- Zr2Ni/Ga2AsP (110) Schottky contact: ML-r²SCAN interface energy -0.64 J/m²
- TiSi/AlAs (110) Schottky contact: ML-r²SCAN interface energy 1.17 J/m²
- Pd2Ga/c-BN (001) Schottky contact: ML-r²SCAN interface energy 4.94 J/m²
- ZrNi3/CdS (10-10) Schottky contact: ML-r²SCAN interface energy 0.33 J/m²
- ZrW2/α-Ga2O3 (11-20) Schottky contact: ML-r²SCAN interface energy -3.49 J/m²
- La3In/BP (110) Schottky contact: ML-r²SCAN interface energy -0.77 J/m²
- Ni3Al/CdTe (001) Schottky contact: ML-r²SCAN interface energy 1.20 J/m²
- Fe/3C-SiC (001) Schottky contact: ML-r²SCAN interface energy 3.92 J/m²
- PtGe2/6H-SiC (0001) Schottky contact: ML-r²SCAN interface energy 1.33 J/m²
- PdCoO2/H-terminated diamond (111) Schottky contact: ML-r²SCAN interface energy -0.97 J/m²
- Bi/ZnSe (001) Schottky contact: ML-r²SCAN interface energy 0.61 J/m²
- ScIr2/GaN (0001) Schottky contact: ML-r²SCAN interface energy 0.74 J/m²
- Re on 3C-SiC(110): ML-r²SCAN interface energy 2.48 J/m²
- RhTe2/Si (110) Schottky contact, with segregated Sr: ML-r²SCAN interface energy 0.11 J/m²
- LaSn3/CdS (0001) Schottky contact: ML-r²SCAN interface energy -0.84 J/m²
- Hf3Rh5/InGaP2 (110) Schottky contact: ML-r²SCAN interface energy 0.52 J/m²